- hexagonal niobium nitride (10-10)/SnF3(100): ML-r2SCAN+rVV10 with HSE06 band edges (remark: this method failed a lab check) n-type Schottky barrier height 1.81 eV
- CuHg2AlSe4 in I-4, I on Se's site, in the growth that favours it most: ML-r2SCAN+rVV10 with HSE06 band edges (remark: further charges may be stable) formation energy (EF = Eg/2) 0.61 eV
- β-AlGaO3–β-In0.25Ga1.75O3 heterointerface, strained to β-AlGaO3 (−201): an ML model of a dielectric-dependent hybrid + SOC (remark: this method failed a lab check) VBM of β-AlGaO3 relative to β-In0.25Ga1.75O3 -0.41 eV
- holmium arsenide (100)/bismuth ferrite (11-20): ML-r2SCAN+rVV10 with HSE06 band edges (remark: this method failed a lab check; 4f levels left out) n-type Schottky barrier height 0.89 eV
- monoclinic Ge2Os(20-1) surface in C2/m, monoclinic: ML-BEEF-vdW, on RPBE's structures adsorption energy ΔE_N calculated with the BEEF-vdW functional 0.50 eV
- tetragonal AgCaF6Ru in P4_2nm, tetragonal: ML-r2SCAN estimated band gap 0.78 eV
- In0.5625Ga0.4375As–In0.5625Al0.125Ga0.3125P heterointerface, strained to GaAs (001): ML-HSE06 + SOC (remark: this method failed a lab check) CBM of In0.5625Al0.125Ga0.3125P relative to In0.5625Ga0.4375As 0.61 eV
- trigonal GeSe12Si4Sn in P3m1, trigonal: ML-r2SCAN (remark: without LO-TO splitting) top zone-centre optical mode 479 1/cm